{"formula": "Cu(001) on CdF2(110) (fluorite structure)", "xc": "ML-r2SCAN+rVV10", "remark": "this method failed a lab check", "work of separation W_sep [J m⁻²]": 1.2}
{"formula": "Ga2O3", "sg": "Pbcn", "case": "Cl on O's site", "xc": "ML-HSE06", "remark": "further charges may be stable", "(0/-1) defect level above the top of the valence band [eV]": 4.5}
{"formula": "non-crystalline zirconium-iron-boron (64 at.% Zr, 19 at.% Fe and 17 at.% B)", "xc": "ML-r2SCAN", "remark": "a learned potential made the glass", "density [g/cm3]": 6.6}
{"formula": "Sr3Cu2Ag4", "sg": "C2/m, no. 12", "case": "(101) facet", "xc": "ML-r2SCAN", "surface energy σ [J m⁻²]": 0.7}
{"formula": "Pd5C2", "sg": "C2/c", "case": "(201) surface", "xc": "ML-r2SCAN", "E_vac − EF [eV]": 4.9}
{"formula": "RuSiO6", "sg": "C2, no. 5", "case": "neutral oxygen vacancy defect (Vac(O)), O-rich", "xc": "ML-r2SCAN", "formation energy [eV]": 0.9}
{"formula": "ZnSnP2(100)/MgF2(100)", "xc": "ML-r2SCAN+rVV10", "remark": "this method failed a lab check", "work of separation W_sep [J m⁻²]": 0.3}
{"formula": "Ag7CuCd4Si4S16", "sg": "I-4, no. 82", "case": "lithium-on-cadmium substitution (Li(Cd))", "xc": "ML-r2SCAN with HSE06 band edges", "remark": "further charges may be stable", "(0/-1) defect level above the top of the valence band [eV]": 0.2}
{"formula": "Tl2YAs2S7", "sg": "C2/c, no. 15", "xc": "ML-r2SCAN+rVV10", "hole eff. mass [m0]": 1.8}
{"formula": "HgCdTe2(001) [zincblende (100)]/hexagonal BN(0001) heterointerface", "xc": "ML-r2SCAN+rVV10 with HSE06 band edges", "VBM of the film relative to the substrate [eV]": 1.8}
{"formula": "Ni2Si(101)/CuInTe2(103)", "xc": "ML-r2SCAN+rVV10", "remark": "this method failed a lab check", "work of separation W_sep [J m⁻²]": 1.7}
{"formula": "AlxGa1−xSb (x = 0.6875)–In0.0625Al0.4375Ga0.5As0.5Sb0.5 heterointerface (substrate: GaSb(001))", "xc": "ML-HSE06+SOC", "remark": "this method failed a lab check", "CBM of the second layer relative to the first layer [eV]": -0.5}